The (10-1) surface of YbHf2Zr2N4 (space group C2/m) was studied in ML-DFT-r2SCAN, where its E$_{vac}$ − E$_F$ equals 2.75 eV.
Within ML-DFT-r2SCAN, the (110) surface plane of Ni$_5$Si$_4$ (space group P2$_1$/m, No. 11) is found to have an E$_{vac}$ − E$_F$ of 4.78 eV.
The (20$\bar{1}$) surface plane of PdNb$_2$Se$_6$ (space group C2/m, No. 12) was studied in ML-r²SCAN+rVV10, where its E$_{vac}$ − E$_F$ equals 5.39 eV.
Within ML-DFT-r2SCAN, the (012) surface plane of Al$_4$Ni$_6$Ag$_5$O$_{20}$ (space group Pmm2, No. 25) is found to have an E$_{vac}$ − E$_F$ of 6.00 eV.
Within ML-DFT-r2SCAN, the (221) surface plane of TiTaPd$_2$ (space group P4/mmm, No. 123) is found to have an E$_{vac}$ − E$_F$ of 4.17 eV.
Within ML-DFT-PBEsol, the (110) surface of Mn2Nb2Ag5Sn (space group P4mm) is found to have an E$_{vac}$ − E$_F$ of 4.44 eV.
Within ML-DFT-r2SCAN, the (001) surface plane of YRu$_2$Sb$_2$ (space group I4/mmm, No. 139) is found to have an E$_{vac}$ − E$_F$ of 3.00 eV.
The (110) surface plane of NiZnAs (space group P$\bar{4}$3m, No. 215) was studied in ML-r²SCAN+rVV10, where its E$_{vac}$ − E$_F$ equals 4.78 eV.